ML-r2SCAN gives a neutral Ir vacancy (VIr) in Zr2Ir (#139) (iridium-rich environment) an unrelaxed E_form of 2.55 eV. ML-r2SCAN+rVV10 gives a neutral B vacancy (VB) in BaB2O4 (BBO) (#12) (boron-rich environment) an unrelaxed E_form of 11.3 eV. ML-r2SCAN predicts that a neutral Al vacancy (VAl) in InAl(BO3)2 (#155) (aluminum-rich environment) has an unrelaxed E_form of 15.5 eV. ML-r2SCAN predicts that a neutral Na vacancy (VNa) in NaZr3C2O2 (#166) (sodium-rich environment) has an unrelaxed E_form of 1.83 eV. ML-r2SCAN predicts that a neutral Al vacancy (VAl) in LuHg4Al8 (#139) (aluminum-rich environment) has an unrelaxed E_form of 0.454 eV. ML-r2SCAN gives a neutral Gd vacancy in Sc2GdO4 (Pbam) (Gd-rich) an unrelaxed E_form of 4.69 eV. ML-r2SCAN gives a neutral O vacancy (VO) in Ni3Cu3Te2O12 (#230) (oxygen-rich environment) an unrelaxed E_form of 3.11 eV. ML-r2SCAN+rVV10 predicts that a neutral Se vacancy in AuAl5Se8 (P-43m) (Se-rich) has an unrelaxed E_form of 3.64 eV. ML-r2SCAN predicts that a neutral Rh vacancy (VRh) in MnRuRhSb (#216) (rhodium-rich environment) has an unrelaxed E_form of 1.04 eV. ML-r2SCAN gives a neutral O vacancy (VO) in Y2HfO5 (#62) (oxygen-rich environment) an unrelaxed E_form of 6.6 eV. ML-r2SCAN gives a neutral S vacancy (VS) in U2PaCu3SiS10 (#71) (sulfur-rich environment) an unrelaxed E_form of 3.35 eV. ML-r2SCAN gives a neutral Ge vacancy (VGe) in NiGe (nickel germanide) (#62) (germanium-rich environment) an unrelaxed E_form of 1.96 eV. ML-r2SCAN predicts that a neutral Hf vacancy (VHf) in Hf3CS2 (#194) (hafnium-rich environment) has an unrelaxed E_form of 3.05 eV. ML-r2SCAN gives a neutral Cs vacancy (VCs) in CsAl5O8 (#1) (cesium-rich environment) an unrelaxed E_form of 6.0 eV. ML-r2SCAN predicts that a neutral O vacancy (VO) in Ga2Si2O7 (#96) (oxygen-rich environment) has an unrelaxed E_form of 6.0 eV. ML-r2SCAN predicts that a neutral La vacancy (VLa) in La6PbO12 (#148) (lanthanum-rich environment) has an unrelaxed E_form of 15.2 eV. ML-r2SCAN+rVV10 gives a neutral S vacancy (VS) in Sc4C2S (#63) (sulfur-rich environment) an unrelaxed E_form of 5.08 eV. ML-r2SCAN predicts that a neutral Ti vacancy in SnTiO3 (P4mm) (Ti-rich) has an unrelaxed E_form of 15.4 eV. ML-r2SCAN gives a neutral O vacancy (VO) in Al2TeO6 (#60) (oxygen-rich environment) an unrelaxed E_form of 4.53 eV. ML-r2SCAN+rVV10 predicts that a neutral O vacancy (VO) in Ge8Se7O (#161) (oxygen-rich environment) has an unrelaxed E_form of 3.64 eV. ML-r2SCAN predicts that a neutral Mo vacancy in HfMo2S8 (C2/c) (Mo-rich) has an unrelaxed E_form of 7.0 eV. ML-r2SCAN gives a neutral Cs vacancy (VCs) in CsAl2Ti2F15 (#167) (cesium-rich environment) an unrelaxed E_form of 8.5 eV. ML-r2SCAN predicts that a neutral Zn vacancy (VZn) in IrZn2 (#123) (zinc-rich environment) has an unrelaxed E_form of 1.98 eV. ML-r2SCAN predicts that a neutral Ga vacancy (VGa) in CaGa (#63) (gallium-rich environment) has an unrelaxed E_form of 1.71 eV.